Estimated by a model fitted to DFT

crystal; method; remark; work of separation [J/m²]
Pm-3m TiRu(110) on P42/mnm IrO2(110); ML-r²SCAN+rVV10; -; 4.94
boron suboxide (0001)/zinc fluoride (101) junction; ML-r²SCAN+rVV10; -; 2.41
P21/m ZrTe3(001) on Pbam Bi2Al4O9(010); ML-r²SCAN+rVV10; this method failed a lab check: work of separation; 0.2
monoclinic molybdenum dioxide (10-1)/trinickel silicide (110) junction; ML-r²SCAN+rVV10; -; 2.27